Estimates, from a fitted model

# ML-estimated indentation hardness [GPa]; ML-estimated bulk modulus K [GPa]; ML-estimated mean atomic volume [Å³]
Ti0.7W0.3C | 34.7 290 10.3
Ti1.01Pt0.99 | 2.62 190 15.9
Ho0.1Er1.9Sn2O7 | 13.6 200 12.5
TmP12 | 5.2 40 19.8
Si1.6Ge6.4Te8.1 | 1.40 35 27
Sr2Eu2Bi2Te | 1.65 34 37
OVSiS4 | 3.00 19 21
PTl | 2.23 55 26
In0.95Sn0.05 | 0.50 41 26
Cd3Bi2Se6 | 0.98 48 26
Er2Al3Zn6 | 4.51 90 17.8
Bi1.37Sb0.506P0.044Pt | 4.88 120 24
FeCoNiMo | 3.58 210 12.1
Nb4AlN3 | 4.22 240 12.3
CeBIn0.3Rh2.7 | 7.8 180 15.1
InTeP | 2.22 30 27